Estimates for ideal, clean interfaces

Task: estimate the surrogate r2SCAN+rVV10 result for Ccce AuSn4(001) on C2/m NbAs2(10-1).
Answer: work of separation 1.19 J/m²